Approximate values: calculated results with some random noise added.

For a vertical SnS/In2Se3-tet heterostructure of monolayers (remark: this method failed a lab check: barrier for holes), the hole barrier from the lower sheet into the upper at the approximate r2SCAN+rVV10 with HSE06 band edges level of theory is about -0.36 eV.
Here the hole barrier from the lower sheet into the upper for PtSe2 on SnS (remark: this method failed a lab check: barrier for holes) is given by approximate r2SCAN+rVV10 with HSE06 band edges as about 0.36 eV.
Within approximate r2SCAN+rVV10 with HSE06 band edges, the hole barrier from the lower sheet into the upper for a vertical W0.5Mo0.5Se2/MgAl2Se4 heterostructure of monolayers (remark: this method failed a lab check: barrier for holes) comes to 0.25 eV.
This section concerns a vertical MoSe2/Bi2Te3 heterostructure of monolayers (remark: this method failed a lab check: barrier for holes), whose hole barrier from the lower sheet into the upper in approximate r2SCAN+rVV10 with HSE06 band edges is about 0.41 eV.
For a vertical W0.5Mo0.5Se2/WSSe heterostructure of monolayers (remark: this method failed a lab check: barrier for holes), the approximate r2SCAN+rVV10 with HSE06 band edges hole barrier from the lower sheet into the upper is about -0.18 eV.
According to approximate r2SCAN+rVV10 with HSE06 band edges, the hole barrier from the lower sheet into the upper for a vertical SnSe/BiBrTe heterostructure of monolayers (remark: this method failed a lab check: barrier for holes) equals -1.33 eV.
The approximate r2SCAN+rVV10 with HSE06 band edges hole barrier from the lower sheet into the upper for CaFI on PtSSe (remark: this method failed a lab check: barrier for holes) is about 0.99 eV.
Q: What is the approximate r2SCAN+rVV10 with HSE06 band edges hole barrier from the lower sheet into the upper for a vertical HfSe2/ZrS2 heterostructure of monolayers (remark: this method failed a lab check: barrier for holes)? A: -1.2 eV.
The entry for a vertical WTeS/PdS2 heterostructure of monolayers (remark: this method failed a lab check: barrier for holes) records the approximate r2SCAN+rVV10 with HSE06 band edges hole barrier from the lower sheet into the upper as about -0.12 eV.
What does approximate r2SCAN+rVV10 with HSE06 band edges give for the hole barrier from the lower sheet into the upper of a vertical PbI2/In2Se3-down heterostructure of monolayers (remark: this method failed a lab check: barrier for holes)? about 1.38 eV.
